# Output of a DFT surrogate for materials that may not exist (not simulated directly)

ML-PBEsol+U run on perovskite GdCoO3 finished: total integrated IR intensity = 3694 km/mol
ML-r2SCAN meta-GGA run on Ba3GaRhO6 (space group R-3c) finished: total integrated IR intensity = 6807 km/mol
ML-r²SCAN+rVV10 and HSE06 run on NaAgIn2S4 (space group I-4) finished: total integrated IR intensity = 2017 km/mol
ML-r²SCAN+U+rVV10 and HSE06 run on Mg2NiH6O6 (space group C2/m) finished: total integrated IR intensity = 8273 km/mol
ML-r2SCAN meta-GGA run on PtSi23O48 (space group Cmmm) finished: total integrated IR intensity = 43423 km/mol
ML-r²SCAN and HSE06 run on NaNd2RuO6 (space group P21/c) finished: total integrated IR intensity = 9272 km/mol
ML-r2SCAN meta-GGA run on Y2Ni2MoO7 (space group Fdd2) finished: total integrated IR intensity = 9961 km/mol
ML-r²SCAN and HSE06 run on SrPdIrO6 (space group P-31c) finished: total integrated IR intensity = 7850 km/mol
ML-r²SCAN+U and HSE06 run on Ca3Sb4O6F6 (space group R3) finished: total integrated IR intensity = 10511 km/mol
ML-r²SCAN+U and HSE06 run on BaTiF5 (space group C2/c) finished: total integrated IR intensity = 2524 km/mol
ML-r²SCAN+rVV10 and r²SCAN run on Cu2SrSiTe3Ca (space group Cm) finished: total integrated IR intensity = 1690 km/mol
ML-r²SCAN+rVV10 and r²SCAN run on Cs4GaAlBi4 (space group Pnma) finished: total integrated IR intensity = 768 km/mol
ML-PBEsol+U run on RbCd3V3O11 (space group P21/c) finished: total integrated IR intensity = 12823 km/mol
ML-r2SCAN meta-GGA run on KNa2PO4 (space group P21/c) finished: total integrated IR intensity = 3211 km/mol
ML-r2SCAN meta-GGA run on CdAmTiSbO7 (space group Imma) finished: total integrated IR intensity = 11925 km/mol
ML-r2SCAN meta-GGA run on Na3AgMo2O8 (space group R-3m) finished: total integrated IR intensity = 6567 km/mol